Within ML-hybrid DFT (HSE06), Np3ZrCa2Sr6O18 (P2_1/c) is found to have an estimated bandgap energy of 3.26 eV. Within ML-DFT (r2SCAN), Ag13Sb2 (P-1) is found to have a bulk modulus B of 89 GPa. Within ML-DFT (r2SCAN), the VSm3O7 (011) surface (P2_1/c) (remark: 4f levels left out) is found to have a VBM depth below vacuum of 6.19 eV. the Hf2Ga/InGaP2(001) interface was studied in ML-r2SCAN with HSE06 band edges (remark: this method failed a lab check), where its Φ_Bn equals 0.74 eV. Ga2CaO4 (Imma) (at 300 K) was studied in ML-r2SCAN+U, where its lattice contribution to thermal conductivity in the isotopically pure limit equals 9.4 W/m-K. Within ML-r2SCAN+rVV10, a-Ge0.36Nb0.33Zr0.22Ba0.09Ox (remark: a learned potential made the glass) is found to have a Young's modulus of 70 GPa. the GaPO4(01−12)–RuAl(110) interface was studied in ML-r2SCAN+rVV10 with HSE06 band edges, where its Φ_Bn equals 2.45 eV. Within ML-DFT (r2SCAN), IrRhY2Ge2 (Pmc2_1) is found to have a Drude plasma energy ħΩ_p of 2.69 eV. Within ML-DFT (r2SCAN), TlSc3Er3TeS3 (Amm2) is found to have a shear modulus of 50 GPa. monolayer antimonene on NbC(100) was studied in ML-r2SCAN+rVV10 with HSE06 band edges (remark: this method failed a lab check), where its Φ_Bn equals 0.43 eV. Within ML-r2SCAN+rVV10, AgBaSF (P4/nmm) is found to have an electron effective mass m* of 0.39 m₀. Within ML-r2SCAN+rVV10 with HSE06 band edges, P2/c ScNbO4(010) with a Fm-3m Al(100) overlayer (remark: this method failed a lab check) is found to have a Φ_Bn of 0.54 eV. MgLa2O4 (I4_1/acd) was studied in ML-hybrid DFT (HSE06), where its estimated bandgap energy equals 4.39 eV. Within ML-r2SCAN+rVV10, Y6PdBi2 (P-62m) is found to have a shear modulus of 33.4 GPa. Within ML-DFT (r2SCAN), the VGaO4 (011) surface (Cmcm) is found to have a VBM depth below vacuum of 8.23 eV. Within ML-r2SCAN with HSE06 band edges, an interstitial Li atom in γ-B (remark: further charges may be stable) is found to have a (+1/0) defect level above the top of the valence band of 2.20 eV. Rh4CuZr3Ca (Pc) was studied in ML-DFT (r2SCAN), where its Drude plasma energy ħΩ_p equals 2.97 eV. A Cu-on-Hf antisite defect in HfCu2Rb2Te4 (P4_2/mcm) (in the growth that favours it most) was studied in ML-r2SCAN with HSE06 band edges (remark: further charges may be stable), where its defect formation energy E^f for a mid-gap Fermi level equals 0.72 eV. amorphous Si23La9Te39Se29 was studied in ML-r2SCAN+rVV10 (remark: a learned potential made the glass), where its Young's modulus equals 17.1 GPa. Within ML-r2SCAN+rVV10, CuY4N2Se (P2/m) is found to have a Drude plasma energy ħΩ_p of 2.72 eV. Within ML-r2SCAN+rVV10 with HSE06 band edges, Pnma PrScO3(001) with a Fm-3m HfN(100) overlayer (remark: this method failed a lab check; 4f levels left out) is found to have a Φ_Bn of 1.57 eV. the interface of KxAg1−xNbO3 (x = 0.5) with LaxBi1−xInO3 (x = 0.5) (substrate: K0.5Na0.5NbO3(001)) was studied in an ML model of a dielectric-dependent hybrid + SOC (remark: this method failed a lab check), where its band offset CBM(La0.5Bi0.5InO3) − CBM(K0.5Ag0.5NbO3) equals 1.76 eV. Fm-3m LaSb(100) on P-6m2 InSe(0001) was studied in ML-r2SCAN+rVV10 with HSE06 band edges (remark: this method failed a lab check), where its Φ_Bn equals -0.25 eV. amorphous Si63Zn19Al9B9 oxide was studied in ML-r2SCAN+rVV10 (remark: a learned potential made the glass), where its formation energy equals -2.73 eV per atom.